- orthorhombic CsNdCdTe₃ (cesium neodymium cadmium telluride) (No. 63): ML-r²SCAN+rVV10 mean κ_lat at 300 K with no phonon–isotope scattering (r2SCAN phonon BTE) 0.91 W/m·K
- orthorhombic Ba₈Sr₂S₅O₅ (No. 36): ML-r²SCAN mean κ_lat at 300 K with no phonon–isotope scattering (r2SCAN phonon BTE) 1.39 W/m·K
- trigonal BaBi₂O₆ (barium bismuth oxide) (No. 162): ML-r²SCAN mean κ_lat at 300 K with no phonon–isotope scattering (r2SCAN phonon BTE) 4.3 W/m·K
- rhombohedral K₃Ag₃As₂ (potassium silver arsenide) (No. 166), at a temperature of 300 K: ML-r²SCAN+rVV10 isotopically pure lattice thermal conductivity 0.98 W/m·K
- orthorhombic Bi₃(TeSe₆)(BSe₃) (No. 63), at a temperature of 300 K: ML-r²SCAN isotopically pure lattice thermal conductivity 0.61 W/m·K
- monoclinic BeCN₂ (No. 4): ML-r²SCAN mean κ_lat at 300 K with no phonon–isotope scattering (r2SCAN phonon BTE) 40 W/m·K
- monoclinic Ag₂HgAsP₆ (No. 4), at a temperature of 300 K: ML-r²SCAN isotopically pure lattice thermal conductivity 0.95 W/m·K
- Ca3NiZrO6 (R-3c), at 300 K: ML-r²SCAN+U isotopically pure lattice thermal conductivity 2.34 W/m·K
- cubic Mg₁₂Be₄Te₉Se₄S₃ (No. 221): ML-r²SCAN+rVV10 mean κ_lat at 300 K with no phonon–isotope scattering (r2SCAN phonon BTE) 3.4 W/m·K
- tetragonal Be₃ZnAg₂Te₄Se (No. 81): ML-r²SCAN mean κ_lat at 300 K with no phonon–isotope scattering (r2SCAN phonon BTE) 2.77 W/m·K
- triclinic MgAl₂Ti₃O₁₀ (magnesium aluminum titanium oxide) (No. 2), at a temperature of 300 K: ML-r²SCAN isotopically pure lattice thermal conductivity 8.1 W/m·K
- MgZnTeSe (R3m): ML-r²SCAN mean κ_lat at 300 K with no phonon–isotope scattering (r2SCAN phonon BTE) 15.6 W/m·K
- rhombohedral Na₃MnCr₃S₈ (sodium manganese chromium sulfide) (No. 166): ML-r²SCAN+rVV10 mean κ_lat at 300 K with no phonon–isotope scattering (r2SCAN phonon BTE) 5.6 W/m·K
- triclinic MgZn₁₅Hg₂O₁₈ (magnesium zinc mercury oxide) (No. 1), at a temperature of 300 K: ML-r²SCAN isotopically pure lattice thermal conductivity 5.1 W/m·K
- orthorhombic BaBeSe₂ (barium beryllium selenide) (No. 62), at a temperature of 300 K: ML-r²SCAN+rVV10 isotopically pure lattice thermal conductivity 1.53 W/m·K
- tetragonal Ag₂MgTiTe₄ (silver magnesium titanium telluride) (No. 121), at a temperature of 300 K: ML-r²SCAN+rVV10 isotopically pure lattice thermal conductivity 0.78 W/m·K